Estimates for ideal, clean interfaces

ML-estimated r²SCAN+rVV10 predicts that Pm-3n Nb3Sn (100)/P6_3/mmc Os (10-11) has a W_sep of 5.19 J/m². ML-estimated r²SCAN+rVV10 gives P-6m2 MoC (10-11)/F-43m CdTe (110) (remark: this method failed a lab check: work of separation) a W_sep of 1.43 J/m². ML-estimated r²SCAN+rVV10 gives Fd-3m MgCu2 (110)/Fm-3m Co (110) a W_sep of 3.78 J/m². ML-estimated r²SCAN+rVV10 predicts that Fd-3m Pd13Te3 (100)/I4/mmm Sr4P2O (110) (remark: this method failed a lab check: work of separation) has a W_sep of 1.67 J/m². ML-estimated r²SCAN+rVV10 gives Cmcm FeAl6(111) on Fm-3m Cu(111) a W_sep of 2.94 J/m². ML-estimated r²SCAN+rVV10 gives P-6m2 TaN(10-10) on Pnma LaAsTe(100) (remark: this method failed a lab check: work of separation) a W_sep of 0.9 J/m². ML-estimated r²SCAN+rVV10 gives Pnma SrNbO3 (010)/Pm-3n Nb3Au (100) a W_sep of 2.7 J/m². ML-estimated r²SCAN+rVV10 predicts that Pnma Sb2S3 (100)/I4/mmm Ba4As2O (001) has a W_sep of 0.97 J/m². ML-estimated r²SCAN+rVV10 predicts that Cmcm HfGe2 (010)/P-3m1 PtSe2 (0001) has a W_sep of 1.27 J/m². ML-estimated r²SCAN+rVV10 predicts that P63/mmc LaSeF(10-12) on F-43m SiC(100) has a W_sep of 2.18 J/m². ML-estimated r²SCAN+rVV10 gives Cmcm NiB (010)/I4_1/amd Sn (110) a W_sep of 1.75 J/m². ML-estimated r²SCAN+rVV10 gives Pm-3m ZrRu(110) on Pnnm CuSe2(101) a W_sep of 3.11 J/m². ML-estimated r²SCAN+rVV10 predicts that Fm-3m ThSe (100)/P6/mmm HfB2 (10-11) has a W_sep of 2.17 J/m². ML-estimated r²SCAN+rVV10 predicts that Immm RbO(001) on F-43m GaN(110) has a W_sep of 0.39 J/m². ML-estimated r²SCAN+rVV10 predicts that Pm-3m PrHg (110)/Cmc2_1 Rb2Se3 (010) (remark: this method failed a lab check: work of separation) has a W_sep of 1.32 J/m². ML-estimated r²SCAN+rVV10 predicts that Fm-3m ThSe (100)/I4/m Ti4O5 (100) has a W_sep of 1.64 J/m². ML-estimated r²SCAN+rVV10 gives Fm-3m ThN (100)/R-3c NaNO3 (10-14) (remark: this method failed a lab check: work of separation) a W_sep of 3.02 J/m². ML-estimated r²SCAN+rVV10 gives Fm-3m Co2FeAl (100)/I4/m Zr5Te4 (100) a W_sep of 2.42 J/m². ML-estimated r²SCAN+rVV10 gives Pm-3m TiRu (100)/Fd-3m YPt2 (110) a W_sep of 4.23 J/m². ML-estimated r²SCAN+rVV10 predicts that Fm-3m NaI (110)/Fm-3m CaF2 (110) has a W_sep of 0.38 J/m². ML-estimated r²SCAN+rVV10 gives P4_2/mnm TaO2 (100)/Cmcm La3TaO7 (110) (remark: this method failed a lab check: work of separation) a W_sep of 1.82 J/m². ML-estimated r²SCAN+rVV10 gives P-6m2 TaN (10-10)/P6_3/mmc Ru (10-11) a W_sep of 2.96 J/m². ML-estimated r²SCAN+rVV10 gives Fm-3m KCl (100)/F-43m TaRuSb (110) a W_sep of 0.52 J/m². ML-estimated r²SCAN+rVV10 predicts that P4/nmm ZrSiSe (001)/P2_1/m Nb2Se3 (10-1) has a W_sep of 0.3 J/m².